Machine-learning estimates, not calculations

3C-SiC (space group F-43m), Mg on C's site next to interstitial Fe by ML-estimated DFT-HSE06 (remark: shallow levels aren't counted) → (−1/0) defect level above the top of the valence band 1.98 eV